Machine-learning estimates, not calculations

When Pm-3m ZrRu(100) on I4/mmm Ba2ZrS4(001) is calculated with ML-estimated r2SCAN+rVV10 (remark: this method failed a lab check: work of separation), the separation work is 1.9 J m⁻².